Estimated by a model fitted to DFT

Within ML-predicted HSE06, N on O's site next to interstitial Mn in monoclinic HfO2 (P21/c) is found to have a binding energy of the complex formed via N_O(-1) + Mn_i(+1) → N_O–Mn_i(0) of 0.89 eV.
Within ML-estimated r2SCAN, Ru in interstitial configuration, q = +2 in bulk hexagonal BN is found to have a migration barrier of 0.77 eV.